ML-r2SCAN+rVV10 with HSE06 band edges gives v_Ag in La3AgGeS7 in P63 (remark: further charges may be stable) a (0/-1) thermodynamic transition level above the valence band edge of 0.62 eV.

ML-DFT (r2SCAN) predicts that GaTiVO6 in P42nm (remark: without LO-TO splitting) has a top zone-centre optical mode of 822 cm⁻¹.